Estimates from a network trained on simulations for possibly hypothetical materials (not simulated directly).

Calculations on P6/mmm SrPd5(10-10) on P63mc AlN(0001)A with ML-r²SCAN+rVV10 with HSE06 band edges (remark: this method failed a lab check) yield an E_c − E_F at the interface of 3.38 eV.

Calculations on cubic KHgF₃ (110) covered by hexagonal C (0001) with ML-r²SCAN+rVV10 with HSE06 band edges (remark: this method failed a lab check) yield an E_c − E_F at the interface of 0.17 eV.

Calculations on Pm-3m LaZn(100) on P-3m1 Er2O2Se(01-11) with ML-r²SCAN+rVV10 with HSE06 band edges (remark: this method failed a lab check; 4f levels left out) yield an E_c − E_F at the interface of 0.72 eV.

Calculations on orthorhombic BaTiO₃ (010) covered by L10 MnPt (110) with ML-r²SCAN+rVV10 with HSE06 band edges (remark: this method failed a lab check) yield an E_c − E_F at the interface of 0.26 eV.

Calculations on trigonal MgO₂H₂ (0001) covered by delafossite PtCoO₂ (0001) with ML-r²SCAN+rVV10 with HSE06 band edges (remark: this method failed a lab check) yield an E_c − E_F at the interface of 2.03 eV.

With ML-r²SCAN+rVV10 with HSE06 band edges, we obtain for orthorhombic Sb₂Se₃ (101) covered by fcc Ag (111), coincidence cell 2 (remark: this method failed a lab check) an E_c − E_F at the interface of 0.26 eV.

With ML-r²SCAN+rVV10 with HSE06 band edges, we obtain for mullite-type Bi₂Al₄O₉ (100) covered by tetragonal ZrH₂ (101) (remark: this method failed a lab check) an E_c − E_F at the interface of 1.54 eV.

Calculations on brownmillerite Ba₂In₂O₅ (100) covered by cubic Fe₄N (110) with ML-r²SCAN+rVV10 with HSE06 band edges (remark: this method failed a lab check) yield an E_c − E_F at the interface of 0.57 eV.